Estimated by a model fitted to DFT

NiAl(110) on HfSi(111) (FeB structure) was studied in surrogate r2SCAN+rVV10 (remark: this method has passed no lab check, and failed one on pairs that react), where its work of separation equals 2.85 J/m².